Estimates from a network trained on simulations for known or invented materials.

Formula & Symmetry & Case & Method & Surface energy per unit area [J/m2] \\
\hline
lanthanum copper oxysulfide & P4/nmm, #129 & (103) surface plane & ML-r2SCAN & 0.7 \\